A fitted model's guesses (not first-principles results):

ML-RPBE gives the (001) surface of LaPtRh [P4/nmm] a RPBE adsorption energy of N of 0.43 eV.